Estimates for ideal, clean interfaces

Formula  Theory  Remark  Result
Ta₂AlC(0001) [P6₃/mmc]/CuI(10-10) [P6₃mc] junction  ML-predicted r2SCAN+rVV10  this method failed a lab check: work of separation  work of separation (WoS) 1.68 J/m²
CoAl(100) [Pm-3m]/IrGe(011) [Pnma] junction  ML-predicted r2SCAN+rVV10  -  work of separation (WoS) 4.14 J/m²
ScRh₃(110) [Pm-3m]/Pb(110) [Fm-3m] junction  ML-predicted r2SCAN+rVV10  -  work of separation (WoS) 2.87 J/m²
IrO₂(101) [P4₂/mnm]/MgF₂(100) [P4₂/mnm] junction  ML-predicted r2SCAN+rVV10  this method failed a lab check: work of separation  work of separation (WoS) 1.24 J/m²
Cs₂O(0001) [R-3m]/HfO₂(001) [P4₂/nmc] junction  ML-predicted r2SCAN+rVV10  -  work of separation (WoS) 0.45 J/m²
MnTe(10-10) [P6₃/mmc]/SrSe(100) [Fm-3m] junction  ML-predicted r2SCAN+rVV10  -  work of separation (WoS) 0.28 J/m²
Ga(111) [Cmce]/Na(100) [Im-3m] junction  ML-predicted r2SCAN+rVV10  -  work of separation (WoS) 1.17 J/m²
Fd-3m ScNi2(110) on P42/mnm TaO2(100)  ML-predicted r2SCAN+rVV10  -  work of separation (WoS) 2.34 J/m²
SrGeO₃(10-1) [C2/c]/BiPO₄(10-10) [P3₁21] junction  ML-predicted r2SCAN+rVV10  -  work of separation (WoS) 1.16 J/m²
TaSe₃(001) [P2₁/m]/La₂TiO₅(100) [Pnma] junction  ML-predicted r2SCAN+rVV10  this method failed a lab check: work of separation  work of separation (WoS) 0.67 J/m²
ZrSi(010) [Cmcm]/Mo₂GaC(0001) [P6₃/mmc] junction  ML-predicted r2SCAN+rVV10  -  work of separation (WoS) 4.99 J/m²
Ag(001) on HfO2(101) (tetragonal zirconia structure)  ML-predicted r2SCAN+rVV10  this method failed a lab check: a work of adhesion's change between two substrates  interfacial cleavage energy 0.76 J/m²
TiRu(110) [Pm-3m]/Pt(111) [Fm-3m] junction  ML-predicted r2SCAN+rVV10  -  work of separation (WoS) 5.72 J/m²
P3221 SiO2(10-10) on Pnma CaSc2O4(001)  ML-predicted r2SCAN+rVV10  -  work of separation (WoS) 2.44 J/m²
Sc₃InN(100) [Pm-3m]/YbIn(110) [Pm-3m] junction  ML-predicted r2SCAN+rVV10  -  work of separation (WoS) 1.92 J/m²
P-4m2 Si3Ge(110) [diamond structure (100)] on Fm-3m LuN(100)  ML-predicted r2SCAN+rVV10  -  work of separation (WoS) 1.59 J/m²
ZrAl₃(101) [I4/mmm]/RbLaSe₂(0001) [R-3m] junction  ML-predicted r2SCAN+rVV10  this method failed a lab check: work of separation  work of separation (WoS) 0.28 J/m²
P63/mmc Ru(0001) on R-3m RbNdS2(10-14)  ML-predicted r2SCAN+rVV10  this method failed a lab check: work of separation  work of separation (WoS) 1.35 J/m²
P63/mmc Ti2GaC(0001) on Fm-3m SrS(100)  ML-predicted r2SCAN+rVV10  this method failed a lab check: work of separation  work of separation (WoS) 1.31 J/m²
SrTe(100) [Fm-3m]/ScAlN₂(110) [Pmc2₁] [wurtzite (10-10)] junction  ML-predicted r2SCAN+rVV10  -  work of separation (WoS) 1.4 J/m²
Cu₃Au(100) [Pm-3m]/AgYTe₂(001) [P-42₁m] junction  ML-predicted r2SCAN+rVV10  this method failed a lab check: work of separation  work of separation (WoS) 1.37 J/m²
Cs₂HgO₂(110) [I4/mmm]/Y₂Si₂O₇(110) [C2/m] junction  ML-predicted r2SCAN+rVV10  -  work of separation (WoS) 0.95 J/m²
Si₃Ge(112) [P-4m2] [diamond structure (110)]/MgF₂(100) [P4₂/mnm] junction  ML-predicted r2SCAN+rVV10  -  work of separation (WoS) 0.36 J/m²
CoGe₂(111) [Cmce]/MgAu(110) [Pm-3m] junction  ML-predicted r2SCAN+rVV10  -  work of separation (WoS) 1.8 J/m²
Nb₅Se₄(110) [I4/m]/WSe₂(0001) [P6₃/mmc] junction  ML-predicted r2SCAN+rVV10  this method failed a lab check: work of separation  work of separation (WoS) 0.29 J/m²
Al(111) [Fm-3m]/Ba₂ZnSb₂(010) [Ibam] junction  ML-predicted r2SCAN+rVV10  this method failed a lab check: work of separation  work of separation (WoS) 0.82 J/m²
Fm-3m Rb2S(110) on Pmc21 AlGaN2(100) [wurtzite (11-20)]  ML-predicted r2SCAN+rVV10  -  work of separation (WoS) 0.77 J/m²
In(101) [I4/mmm]/TaN(10-11) [P-6m2] junction  ML-predicted r2SCAN+rVV10  -  work of separation (WoS) 2.82 J/m²
Ni₃C(11-23) [R-3c]/CaF₂(111) [Fm-3m] junction  ML-predicted r2SCAN+rVV10  this method failed a lab check: work of separation  work of separation (WoS) 0.61 J/m²
Cr₃C(001) [Pnma]/MoC(10-11) [P-6m2] junction  ML-predicted r2SCAN+rVV10  -  work of separation (WoS) 5.35 J/m²
PtSi(011) [Pnma]/PbZrO₃(011) [Pbam] junction  ML-predicted r2SCAN+rVV10  this method failed a lab check: work of separation  work of separation (WoS) 1.45 J/m²
InP(110) [F-43m]/Cu₂GeS₃(010) [Cc] junction  ML-predicted r2SCAN+rVV10  -  work of separation (WoS) 0.74 J/m²